orthorhombic DyIrSb [Pnma, orthorhombic] by ML-r2SCAN meta-GGA → shear modulus 56 GPa
Cr2In9P13 [Amm2] by ML-r2SCAN meta-GGA → estimated band-gap energy 0.0 eV